| formula | space group | case | method | remark | result |
|---|---|---|---|---|---|
| LuPS4 in bilayer form | - | - | ML-r2SCAN+rVV10 | this method failed a lab check | separation work 0.228 J/m^2 |
| InGaSe3S2 | P1 | - | ML-r2SCAN and r2SCAN+rVV10 | - | clamped-ion dielectric permittivity ε(∞) 6.75 |
| MgZrIrIn | F-43m | H_i defect | ML-hybrid DFT (HSE06) | further charges may be stable | (1+/0) charge transition level above the VBM 1.09 eV |
| Co2Sb3 | R-3c | (02-21) facet | ML-DFT (r2SCAN) | - | workfunction 4.58 eV |
| VNi3 (001) grown on Y2SiO5 (11-1) | - | - | ML-r2SCAN+rVV10 | this method failed a lab check | interface separation energy 1.72 J/m^2 |
| amorphous In70Si16P14 oxide | - | - | ML-r2SCAN+rVV10 | a learned potential made the glass | mass density ρ_m 5.55 g/cm³ |
| amorphous 68.5Al2O3-19.8WO3-6.3P2O5-5.4B2O3 (mol%) | - | - | ML-r2SCAN with HSE06's shift | a learned potential made the glass; this method failed a lab check | predicted optical band gap (Tauc) 4.51 eV |
| K3YBi2S6 | C2/m | - | ML-hybrid DFT (HSE06) | - | predicted E_g 2.94 eV |
| C14H21ClO3 | P-3 | - | ML-hybrid DFT (HSE06) | - | predicted E_g 5.35 eV |
| In solute in Mo at 700 K | - | - | ML-DFT (r2SCAN) | - | ΔG_seg at grain boundaries -0.91 eV |
| BaScP | Pmm2 | phosphorus vacancy (V_P) diffusion, path: the easiest | ML-r2SCAN+rVV10 on a learned potential's paths | - | migration energy barrier 1.88 eV |
| AuAlCr4S8 | F-43m | - | ML-r2SCAN+rVV10 | - | ΔE_f -0.97 eV/atom |